Estimates, from a fitted model

For each compound: ML-estimated formation enthalpy [eV per atom]; ML-estimated highest phonon frequency [cm⁻¹]; ML-estimated thermal conductivity [W/mK]; ML-estimated average atomic volume [Å³]
LiB2 | -0.23 1034 49.6 9.2
AlFeSb2 | -0.14 317 11.0 21
TiGe | -0.68 335 7.8 16.1
CdH2Ag | 0.12 1205 17.3 12.3
TbIO | -3.0 488 2.86 24
FeAg2SiTe4 | -0.14 341 0.85 28
KPr3Zr4F26 | -4.1 647 1.66 16.2
SrMgSi3O8 | -3.3 1137 2.31 12.8
Mn3Bi2 | -0.03 204 1.95 22
LiY3Fe2S8 | -1.6 411 2.03 21
CaTl2GeTe4 (I-42m, no. 121) | -0.60 236 0.454 32
NbGa0.89Cu1.11 | -0.24 283 13.6 14.5
ScAlCo2 (Fm-3m, no. 225) | -0.51 335 52 13.3
Na2ReH9 | -0.18 1998 2.44 9.9
BiCu4.4Mn2.6O12 | -1.2 654 3.07 10.0
Mg0.88Fe0.12O | -2.9 550 7.8 9.6